These calculated values have been blurred a little, so none is exact

Compound	Space group	System	Functional	Remark	Transition level above valence band (+1/0) [eV]
monoclinic hafnium dioxide	P2$_{1}$/c	($\mathrm{Mg_{Hf}}$ + $\mathrm{Si_{Hf}}$) complex	approximate HSE06	the host may rearrange around Mg_Hf–Si_Hf(+1); a lower state of Mg_Hf–Si_Hf(+1) may be missing; the host may rearrange around Mg_Hf–Si_Hf(0)	0.49